Approximate values: calculated results with some random noise added.

The approximate r²SCAN result for the relative energy of the most stable configuration found at 5.02 Å separation (q = 0, closest pair set to zero) of Al on Zn's site next to N on O's site in InGaZnO4 (P2/m, an ordered alloy) is about 0.44 eV.
We report the approximate r²SCAN relative energy of the most stable configuration found at 3.23 Å separation (q = 0, closest pair set to zero) for a nearest-neighbor Sc_Ga–P_N pair in hexagonal gallium(III) nitride as about -0.39 eV.
Evaluating the relative energy of the most stable configuration found at 4.21 Å separation (q = +4, closest pair set to zero) for a vacancy of O next to a vacancy of O in MgO (Fm-3m) with approximate r²SCAN gives about 0.30 eV.
The value we adopt for the approximate r²SCAN relative energy of the most stable configuration found at 4.01 Å separation (q = +2, closest pair set to zero) of S on Ge's site next to Si on Ge's site in diamond-cubic Ge (Fd-3m) is 0.04 eV.
Next is a nearest-neighbor Mg_Zr–F_O pair in monoclinic zirconium dioxide (P21/c), where approximate r²SCAN puts the relative energy of the most stable configuration found at 4.81 Å separation (q = -1, closest pair set to zero) at about 0.39 eV.
The approximate r²SCAN result for the relative energy of the most stable configuration found at 4.14 Å separation (q = -2, closest pair set to zero) of a nearest-neighbor P_Se–Nb_W pair in 2H-tungsten diselenide is -0.42 eV.
The table lists the approximate r²SCAN relative energy of the most stable configuration found at 5.91 Å separation (q = 0, closest pair set to zero) for Sn on In's site next to Zn on In's site in zinc-blende InP (F-43m) as about 0.02 eV.
For Cl on C's site next to N on C's site in 4H-SiC (P63mc) (remark: Cl_C–N_C(+4) may not be converged), we find the approximate r²SCAN relative energy of the most stable configuration found at 4.36 Å separation (q = +4, closest pair set to zero) to be about -0.59 eV.
For the relative energy of the most stable configuration found at 5.55 Å separation (q = +1, closest pair set to zero) of a nearest-neighbor Sn_Ge–P_Ge pair in zincblende SiGe (F-43m, chemically ordered alloy) (remark: P_Ge–Sn_Ge(+1) can rearrange into a lower defect), approximate r²SCAN yields 0.0 eV.
Using approximate r²SCAN, we find that the relative energy of the most stable configuration found at 3.89 Å separation (q = +1, closest pair set to zero) for a nearest-neighbor P_Si–Hf_Si pair in β-silicon nitride is about 0.43 eV.
The approximate r²SCAN number for the relative energy of the most stable configuration found at 4.75 Å separation (q = 0, closest pair set to zero) of a nearest-neighbor F_O–Al_Hf pair in o-hafnia (Pca21) is about 0.46 eV.
The short answer is that the approximate r²SCAN relative energy of the most stable configuration found at 4.4 Å separation (q = 0, closest pair set to zero) for a nearest-neighbor Ta_Zr–N_O pair in baddeleyite (zirconium dioxide) is 0.24 eV.
With the approximate r²SCAN functional, the relative energy of the most stable configuration found at 4.31 Å separation (q = +2, closest pair set to zero) for a nearest-neighbor Zr_In–F_O pair in bixbyite indium(III) oxide works out to about -0.2 eV.
Method: approximate r²SCAN; property: relative energy of the most stable configuration found at 4.27 Å separation (q = 0, closest pair set to zero); structure: a nearest-neighbor Ta_Zr–N_O pair in baddeleyite (zirconium dioxide); value: about 0.4 eV.
Using approximate r²SCAN, we find that the relative energy of the most stable configuration found at 2.95 Å separation (q = 0, closest pair set to zero) for a nearest-neighbor Sn_C–Ge_C pair in cubic diamond (carbon) (remark: Ge_C–Sn_C(0) may not be converged) is -4.0 eV.
